# Predictions of a model fitted to DFT

With ML-DFT (r2SCAN), we obtain for Tl<sub>2</sub>Cr<sub>2</sub>SnS<sub>6</sub> (P-31m) an estimated band-gap energy of 0.9 eV. With ML-r²SCAN+rVV10 with HSE06 band edges, we obtain for a tetragonal PdHg(110) contact on orthorhombic SiS<sub>2</sub>(100) (remark: this method failed a lab check) a Schottky barrier height for electrons of 1.0 eV. Calculations on amorphous Sb14Ag12As11Se63 with ML-DFT (r2SCAN) (remark: a learned potential made the glass) yield a static dielectric constant of 21. Calculations on a (1 0 -1)-oriented TiNbFeIr<sub>7</sub>RhW surface (P1) with ML-DFT (r2SCAN) yield a work function φ of 4.6 eV. With ML-r²SCAN with hybrid band edges, we obtain for amorphous La0.6Al0.4O1.5 on monolayer MoTe2 (remark: a learned potential made the glass; this method failed a lab check) a conduction band discontinuity (La<sub>0.6</sub>Al<sub>0.4</sub>O<sub>1.5</sub> relative to MoTe<sub>2</sub>) of 2.9 eV. Calculations on Na2ScNb2O8 (Pbam) with ML-DFT (r2SCAN) yield a hole effective mass m<sub>p</sub>* of 5 m_e. With ML-DFT (r2SCAN), we obtain for AlZr<sub>6</sub>As<sub>8</sub> (Fm-3m) a bulk modulus B<sub>0</sub> of 107 GPa. With an ML model of a learned potential, we obtain for amorphous As25Ge25Te50 a dens. of 5.2 g cm⁻³. Calculations on Rb<sub>3</sub>TlRe<sub>4</sub>Te<sub>10</sub> (P-31c) with ML-r²SCAN+rVV10 yield a G-modulus of 10 GPa. With ML-r²SCAN+rVV10, we obtain for Pt<sub>3</sub>Sn(111) on a Mo-terminated A15-structured Mo<sub>3</sub>Si(110) substrate (remark: this method failed a lab check) a work of separation (WoS) of 4.2 J/m². With ML-DFT (r2SCAN), we obtain for Zr<sub>3</sub>N<sub>4</sub> (R-3m) (remark: without LO-TO splitting) a maximum zone-center phonon frequency (no LO-TO splitting) of 696 cm⁻¹. Calculations on a (1 0 0)-oriented Sc<sub>2</sub>CSe surface (Fd-3m) with ML-RPBE yield a DFT-RPBE adsorption energy E<sub>ads</sub> of H of -0.6 eV.